Machine-learning estimates, not calculations

BaCu2S2(100)/CdBr2(0001) [4H polytype] by estimated r2SCAN+rVV10 -> work of separation (WoS) 0.5 J/m²